Compound	Space group	Functional	Estimated energy gap [eV]
NaMg<sub>3</sub>InTe<sub>5</sub>	P2<sub>1</sub>3	ML-r2SCAN+rVV10	2.1
ZrGeAs	Pnma	ML-DFT-r2SCAN	0.0
ZrAlCo2	P21/m	ML-DFT-r2SCAN	0.0
Zn2CdIn3As3S3	Cmcm	ML-DFT-r2SCAN	0.5
Cd<sub>5</sub>Ag	Cm	ML-DFT-r2SCAN	0.0
Cs<sub>2</sub>S	R3	ML-r2SCAN+rVV10	2.4
YInGeS<sub>4</sub>	P4<sub>2</sub>/mcm	ML-r2SCAN+rVV10	1.0
Zr<sub>2</sub>CuIn	I4/mmm	ML-DFT-r2SCAN	0.0
K<sub>4</sub>Al<sub>10</sub>O<sub>15</sub>(OH)<sub>4</sub>	C2/c	ML-DFT-r2SCAN	5.0
YTl5Cr2Cl13	I-4	ML-r2SCAN+U+rVV10	1.0
NbCoPt<sub>6</sub>	C2/m	ML-DFT-r2SCAN	0.0
Ba12H15NO	Pm	ML-r2SCAN+rVV10	0.6